ML-r2SCAN shifted to the HSE06 gap gives Tl2SnTa2O7 in I4/mmm a birefringence Δn at long wavelengths of 0.03.

ML-r2SCAN+rVV10 shifted to the HSE06 gap predicts that C₁₀H₈Ga₂N₄F₄ in C2/m has a birefringence Δn at long wavelengths of 0.4.

ML-r2SCAN shifted to the HSE06 gap predicts that HgO2 in Pbca has a birefringence Δn at long wavelengths of 0.5.

ML-r2SCAN shifted to the HSE06 gap predicts that BiMg₂H in P4/nmm has a birefringence Δn at long wavelengths of 0.08.

ML-r2SCAN+rVV10 shifted to the HSE06 gap gives La₅SSe₈ in I-4 a birefringence Δn at long wavelengths of 0.19.

ML-r2SCAN+rVV10 shifted to the HSE06 gap gives RbCaZnCl5 in C2/c a birefringence Δn at long wavelengths of 0.019.

ML-r2SCAN shifted to the HSE06 gap predicts that RbCs₂SeO₄ in I-4m2 has a birefringence Δn at long wavelengths of 0.023.

ML-r2SCAN shifted to the HSE06 gap gives Na₁₅Sc₆Si₂Ag₂F₄₈ in C2/c a birefringence Δn at long wavelengths of 0.14.